V6Mo (R-3) was studied in ML-r2SCAN meta-GGA, where its unscreened plasma frequency equals 5.16 eV.
HfMnInNi3PdRh (Amm2) was studied in ML-r2SCAN meta-GGA, where its unscreened plasma frequency equals 3.20 eV.
MgNi6As4 (P-6m2) was studied in ML-r2SCAN meta-GGA, where its unscreened plasma frequency equals 3.46 eV.
Within ML-r2SCAN meta-GGA, Se36 Ta21 Ti4 (P-1) is found to have an unscreened plasma frequency of 1.05 eV.
Within ML-r2SCAN meta-GGA, Ir1 Nb1 Zr1 (Amm2) is found to have an unscreened plasma frequency of 2.94 eV.
Within ML-r2SCAN+rVV10, Mn4 Sn1 Te8 (R-3m) is found to have an unscreened plasma frequency of 2.48 eV.
Sc2In2Zn3 (R3m) was studied in ML-r2SCAN meta-GGA, where its unscreened plasma frequency equals 3.30 eV.
Within ML-r2SCAN meta-GGA, Ga9 Hf2 Sb1 (P4/mmm) is found to have an unscreened plasma frequency of 5.90 eV.
Within ML-r2SCAN meta-GGA, Au1 Fe2 Y5 (Pbam) is found to have an unscreened plasma frequency of 1.71 eV.
Within ML-r2SCAN meta-GGA, Ir6 O19 Sb4 (I23) is found to have an unscreened plasma frequency of 0.70 eV.
Mg2Ag4Sn (Pm) was studied in ML-r2SCAN meta-GGA, where its unscreened plasma frequency equals 5.71 eV.
Au40 Pd7 Pt1 Sr32 (P4/mmm) was studied in ML-r2SCAN meta-GGA, where its unscreened plasma frequency equals 3.61 eV.